Estimated by a model fitted to DFT

ML-r²SCAN+rVV10 predicts that ZrTe3 (001) [P2_1/m] on CaCl2 (010) [Pnnm] (remark: this method failed a lab check: work of separation) has a work of separation of 0.29 J/m².

ML-r²SCAN+rVV10 predicts that CuZn (110) bonded to ZrSi (111) (FeB type) (remark: this method has passed no lab check, and failed one on pairs that react) has a work of separation of 2.68 J/m².